Estimates, from a fitted model

# ML-estimated Debye temperature [K]; ML-estimated fusion temperature [K]; ML-estimated formation enthalpy [eV/atom]; ML-estimated mean atomic volume [Å^3]
intermetallic DySnAg2, 213 1401 -0.47 21.1
intermetallic HfVMo, 282 2111 -0.13 17.23
intermetallic ZrGa5.6In0.4Fe6, 394 1371 -0.30 14.18
CDy2O4SiV2, 447 2201 -2.5 11.97
C2O7Se2, 280 574 -1.0 13.15
FeNiSb (iron nickel antimonide), 320 1253 -0.17 15.71
SmIrSi3 (samarium iridium silicide), 380 1867 -0.8 17.20
intermetallic Gd3MnAu5, 173 1524 -0.72 21.3
Ca2ZnSb2 (calcium zinc antimonide), 255 1354 -0.9 28.0
BeC2, 726 1450 0.27 9.71
Eu0.95Fe4B1.8Sb10.2, 289 1183 -0.22 20.2
TmAlCu, 305 1399 -0.48 18.52
Ba0.85Ir3.2Zr0.8As12 (barium iridium zirconium arsenide), 320 1569 -0.57 19.38
GdGe2NW2, 341 1956 -0.54 15.74
ScCoSb (scandium cobalt antimonide), 343 1598 -0.75 18.05
Ni0.68Co0.17V2S4 (nickel cobalt vanadium sulfide), 380 1413 -1.0 15.86
intermetallic SrBiPd, 181 1306 -0.8 27.0
Pd2Pb4O (palladium lead oxide), 144 819 -0.46 21.8
Fe4Ge12Y, 404 1141 -0.19 15.90
Lu0.9Sc0.1MnGe (lutetium scandium manganese germanide), 309 1685 -0.64 18.36
Fe2.82Ga0.1Ge1.02Te2, 222 1148 -0.17 18.81
Rh0.756Ga0.324Ge (rhodium gallium germanide), 350 1202 -0.49 15.67
LuGaP, 291 1554 -1.0 20.2
intermetallic La3Rh, 139 1026 -0.47 30.8
BaRhFeAs2 (barium rhodium iron arsenide), 263 1450 -0.74 21.1
intermetallic CaOs4Bi12, 163 1038 0.02 26.5
As3BHo, 294 1417 -0.62 18.21
SrTiN (strontium titanium nitride), 359 1879 -1.0 19.21
H4Si, 221 104 0.03 13.79
intermetallic Hf2Al5Pt2W, 354 2013 -0.77 15.97
Sr2CuTe0.27W0.73O6, 374 1878 -2.4 12.44
Pm-3n Ti3Pd0.19Zn0.81, 400 1480 -0.19 16.48